Rough figures, taken from calculations and perturbed at random

| Crystal | Case | Method | Remark | Result |
|---|---|---|---|---|
| 4H-SiC | complex of substitutional C on the Si site and a single C interstitial at nearest-neighbour separation | approximate HSE06 | - | defect-pair binding energy for C_Si(0) + C_i(0) → C_Si–C_i(0) 4.32 eV |
| m-HfO2 | Ca_Hf-N_O pair | approximate HSE06 | the host may rearrange around Ca_Hf–N_O(+5); Ca_Hf–N_O(+5) may not be converged; the host may rearrange around Ca_Hf(0); the host may rearrange around N_O(+6); N_O(+6) may not be converged | binding energy at E_F = the host's own trapped hole's level 1.87 eV |